| Formula | Space group | Method | Bulk modulus [GPa] |
|---|---|---|---|
| orthorhombic Cr6Fe8Si6W2Au | Imm2 | ML-r2SCAN+rVV10 | 198 |